Surrogate-model predictions

Within estimated r2SCAN+rVV10, P63/mmc Al5C3N(0001) on R3m Ga3PO7(11-20) is found to have an ideal work of separation of 1.79 J m⁻².
Within estimated r2SCAN+rVV10, IrGe (001) on ZnSe (110) (remark: this method failed a lab check: work of separation) is found to have an ideal work of separation of 0.87 J m⁻².